{"formula": "Mg2CdTe3", "sg": "Cc", "case": "Cu atom occupying a Mg lattice site (Cu_Mg)", "xc": "an ML model of the study of a defect (r2SCAN+rVV10, against HSE06's band edges, with one trapped carrier's self-interaction removed)", "remark": "further charges may be stable", "defect's formation energy in mid-gap, under the growth that favours it [eV]": 0.32}
{"formula": "AgCuCdGeSe4", "sg": "I-4", "case": "Y atom occupying an Ag lattice site (Y_Ag), in the growth limit that most favours this defect", "xc": "ML-r2SCAN+rVV10 with HSE06 band edges", "remark": "further charges may be stable", "formation energy with Fermi level in mid gap [eV]": 2.03}
{"formula": "Ca2Mg2GeSi", "sg": "P4mm", "case": "Pd interstitial (Pd_i), in the growth limit that most favours this defect", "xc": "ML-r2SCAN with HSE06 band edges", "remark": "further charges may be stable", "formation energy with Fermi level in mid gap [eV]": 1.57}
{"formula": "Ag16GaB15Se32", "sg": "I-4", "case": "interstitial Mg", "xc": "an ML model of the study of a defect (r2SCAN+rVV10, against HSE06's band edges)", "remark": "further charges may be stable", "defect's formation energy in mid-gap, under the growth that favours it [eV]": 3.44}
{"formula": "RuP4", "sg": "P-1", "case": "Ge on P's site, in the growth that favours it most", "xc": "ML-r2SCAN with HSE06 band edges", "remark": "further charges may be stable", "formation energy with Fermi level in mid gap [eV]": 0.64}
{"formula": "CuZn2AlTe4", "sg": "I-42m", "case": "H interstitial (H_i), in the growth limit that most favours this defect", "xc": "ML-r2SCAN+rVV10 with HSE06 band edges", "remark": "further charges may be stable", "formation energy with Fermi level in mid gap [eV]": 1.68}
{"formula": "MgBeSe2", "sg": "I-42d", "case": "Au on Be's site, in the growth that favours it most", "xc": "ML-r2SCAN with HSE06 band edges", "remark": "further charges may be stable", "formation energy with Fermi level in mid gap [eV]": 0.69}
{"formula": "orthorhombic calcium bismuth tantalate", "case": "La atom occupying a Ca lattice site (La_Ca), in the growth limit that most favours this defect", "xc": "ML-r2SCAN with HSE06 band edges", "remark": "further charges may be stable", "formation energy with Fermi level in mid gap [eV]": -0.69}
{"formula": "Li4WO5", "sg": "P-1", "case": "H interstitial (H_i), in the growth limit that most favours this defect", "xc": "ML-r2SCAN with HSE06 band edges", "remark": "further charges may be stable", "formation energy with Fermi level in mid gap [eV]": 0.22}
{"formula": "Mg2B24Al", "sg": "P-4n2", "case": "vacant Al site (Vac_Al), in the growth limit that most favours this defect", "xc": "ML-r2SCAN with HSE06 band edges", "remark": "further charges may be stable", "formation energy with Fermi level in mid gap [eV]": 1.03}
{"formula": "BiTeO4", "sg": "C2", "case": "Co atom occupying an O lattice site (Co_O), in the growth limit that most favours this defect", "xc": "ML-r2SCAN with HSE06 band edges", "remark": "further charges may be stable", "formation energy with Fermi level in mid gap [eV]": 2.87}
{"formula": "ordered Mg0.75Zn0.25Te", "sg": "P-43m", "case": "Zn antisite on the Te site (Zn_Te), in the growth limit that most favours this defect", "xc": "ML-r2SCAN+rVV10 with HSE06 band edges", "remark": "further charges may be stable", "formation energy with Fermi level in mid gap [eV]": 3.22}
{"formula": "arsenic triselenide (As2Se3)", "sg": "C2/m", "case": "Cl interstitial (Cl_i), in the growth limit that most favours this defect", "xc": "ML-r2SCAN+rVV10 with HSE06 band edges", "remark": "further charges may be stable", "formation energy with Fermi level in mid gap [eV]": 1.56}
{"formula": "Cu2WO4", "sg": "P-1", "case": "Nb atom occupying a W lattice site (Nb_W), in the growth limit that most favours this defect", "xc": "ML-r2SCAN with HSE06 band edges", "remark": "further charges may be stable", "formation energy with Fermi level in mid gap [eV]": 0.20}
{"formula": "TiSn3O8", "sg": "Immm", "case": "samarium-for-tin substitution, in the growth that favours it most", "xc": "ML-r2SCAN with HSE06 band edges", "remark": "further charges may be stable", "formation energy with Fermi level in mid gap [eV]": 1.79}
{"formula": "CsAsSe2", "sg": "Pbca", "case": "As antisite on the Se site (As_Se), in the growth limit that most favours this defect", "xc": "ML-r2SCAN+rVV10 with HSE06 band edges", "remark": "further charges may be stable", "formation energy with Fermi level in mid gap [eV]": 0.80}
{"formula": "Cd3ZnTe4", "sg": "R3m", "case": "Al on Zn's site, in the growth that favours it most", "xc": "ML-r2SCAN+rVV10 with HSE06 band edges", "remark": "further charges may be stable", "formation energy with Fermi level in mid gap [eV]": -0.03}
{"formula": "yttrium phosphate (YPO4)", "sg": "I4_1/amd", "case": "P antisite on the Y site (P_Y), in the growth limit that most favours this defect", "xc": "ML-r2SCAN with HSE06 band edges", "remark": "further charges may be stable", "formation energy with Fermi level in mid gap [eV]": 3.25}
{"formula": "magnesium pyrovanadate (Mg2V2O7)", "sg": "C2/c", "case": "vacant vanadium site (Va_V), in the growth limit that most favours this defect", "xc": "ML-r2SCAN with HSE06 band edges", "remark": "further charges may be stable", "formation energy with Fermi level in mid gap [eV]": 5.98}
{"formula": "Mg2GaSbN4", "sg": "Pmn2_1", "case": "N self-interstitial (N_i), in the growth limit that most favours this defect", "xc": "ML-r2SCAN with HSE06 band edges", "remark": "further charges may be stable", "formation energy with Fermi level in mid gap [eV]": 3.92}
{"formula": "ordered GaAs0.875P0.125", "sg": "F-43m", "case": "Bi atom occupying an As lattice site (Bi_As), in the growth limit that most favours this defect", "xc": "ML-r2SCAN with HSE06 band edges", "remark": "further charges may be stable", "formation energy with Fermi level in mid gap [eV]": 0.94}
{"formula": "Mg2AlVCdS6", "sg": "P-4m2", "case": "Mg vacancy, in the growth that favours it most", "xc": "ML-r2SCAN with HSE06 band edges", "remark": "further charges may be stable", "formation energy with Fermi level in mid gap [eV]": 1.27}
{"formula": "gallium nitride (GaN)", "sg": "P6_3mc", "case": "Sn atom occupying a Ga lattice site (Sn_Ga)", "xc": "an ML model of the study of a defect (r2SCAN, against HSE06's band edges)", "remark": "further charges may be stable", "defect's formation energy in mid-gap, under the growth that favours it [eV]": 1.30}
{"formula": "BiSc(BO3)2", "sg": "R-3", "case": "Sn atom occupying a Bi lattice site (Sn_Bi), in the growth limit that most favours this defect", "xc": "ML-r2SCAN with HSE06 band edges", "remark": "further charges may be stable", "formation energy with Fermi level in mid gap [eV]": 1.07}
{"formula": "C18H9N5", "sg": "P-1", "case": "N self-interstitial (N_i), in the growth limit that most favours this defect", "xc": "ML-r2SCAN with HSE06 band edges", "remark": "further charges may be stable", "formation energy with Fermi level in mid gap [eV]": 2.28}
{"formula": "Cu2Ga2Se3S", "sg": "C2", "case": "Pm on Cu's site, in the growth that favours it most", "xc": "ML-r2SCAN with HSE06 band edges", "remark": "further charges may be stable", "formation energy with Fermi level in mid gap [eV]": 2.91}
{"formula": "CaPdO3", "sg": "Pnma", "case": "Nd atom occupying a Ca lattice site (Nd_Ca)", "xc": "an ML model of the study of a defect (r2SCAN, against HSE06's band edges)", "remark": "further charges may be stable", "defect's formation energy in mid-gap, under the growth that favours it [eV]": -0.28}
{"formula": "Er2HfS5", "sg": "Pnma", "case": "Zr atom occupying an Er lattice site (Zr_Er), in the growth limit that most favours this defect", "xc": "ML-r2SCAN with HSE06 band edges", "remark": "further charges may be stable", "formation energy with Fermi level in mid gap [eV]": 0.02}
{"formula": "In4Sn3O12", "sg": "P-1", "case": "Mg interstitial (Mg_i)", "xc": "an ML model of the study of a defect (r2SCAN, against HSE06's band edges)", "remark": "further charges may be stable", "defect's formation energy in mid-gap, under the growth that favours it [eV]": -1.26}
{"formula": "Ba3As14", "sg": "P21/c", "case": "Se on As's site, in the growth that favours it most", "xc": "ML-r2SCAN+rVV10 with HSE06 band edges", "remark": "further charges may be stable", "formation energy with Fermi level in mid gap [eV]": 1.47}
{"formula": "Mg8B5N10I", "sg": "Imma", "case": "C atom occupying a N lattice site (C_N), in the growth limit that most favours this defect", "xc": "ML-r2SCAN with HSE06 band edges", "remark": "further charges may be stable", "formation energy with Fermi level in mid gap [eV]": 2.09}
{"formula": "CaAlO(BO3)", "sg": "Ccc2", "case": "Zn atom occupying an Al lattice site (Zn_Al), in the growth limit that most favours this defect", "xc": "ML-r2SCAN with HSE06 band edges", "remark": "further charges may be stable", "formation energy with Fermi level in mid gap [eV]": 1.06}